We used a machine-learned model to estimate what the named method would give for every value below; these are not calculations or measurements. Some random noise has been added.

For Hf on Cu's site next to interstitial Ag in Cu2O (Pn-3m), the surrogate HSE06 binding energy of the complex for neutral pair from neutral constituents (isolated defects minus complex) is about 2.46 eV.
If surrogate HSE06 is used for a single Mo vacancy as a nearest neighbour of a single P atom replacing Se in single-layer MoSe2, the resulting neutral-state binding energy is 1.44 eV.
Our surrogate HSE06 estimate of the binding energy of the complex for neutral pair from neutral constituents (> 0 is attractive) for the Si_As-Naᵢ complex in cubic BAs (F4̄3m) is about 1.3 eV.
Q: What is the surrogate HSE06 E$_b$ for neutral pair from neutral constituents (positive means attraction) for Te on Se's site next to interstitial Cl in 2H-WSe2 (P63/mmc)? A: 0.15 eV.
In this work, the pair binding energy (neutral defects, energy cost of separating the pair) for a defect pair of a calcium vacancy and an interstitial nickel atom in cubic CaF₂ at the surrogate HSE06 level is about 9.2 eV.
